According to ML-r²SCAN, I in Ag at 550 K has a free energy of segregation to grain boundaries of -0.64 eV.